formula  symmetry  system  theory  result
AgAlAs₂S₆(010)  C2, monoclinic  -  an ML model of the study of adsorption in HSE06 (starting from r2SCAN's structures)  ΔE_ads(OH) at the HSE06 level 0.6 eV
DyIr3B  Pm-3m  (111) surface  ML-RPBE  RPBE E_ad(CO) -2.2 eV